Estimates, from a fitted model

For each compound: ML-estimated Vickers hardness [HV]; ML-estimated formation enthalpy [eV/atom]; ML-estimated shear modulus [GPa]
CoCa₄Se₆ | 280 -1.65 23.2
AsIr2O5 | 1100 -1.01 66
Sc₀.₉₂Ti₀.₀₈ | 110 -0.12 30.7
Ir₃NdB | 717 -0.62 66
TiRuHf | 599 -0.52 56
Sn₂Cu₂Ti | 420 -0.23 45.4
LuTaS4 [C2/c] | 280 -1.55 27.7
Ta₀.₉₅V₀.₀₅C | 2800 -0.72 220
AuSn₀.₁₇Ga₀.₆₈Sb₀.₁₂Bi₀.₀₃₅ [P6₃/mmc] | 270 -0.16 20.1
AlB₂RhRu | 1000 -0.53 115
Fe₆Nb₇ | 1300 -0.09 82
Sn₆CrZn₅Dy | 300 -0.18 36.3
Nb₃.₅Ga₃.₅W | 775 -0.30 96
Zn0.08Co0.92AsO [Pbca] | 1100 -0.96 78
AgSnSbTe3 | 100 -0.18 16.5
PdAgNiFe | 230 -0.02 49.3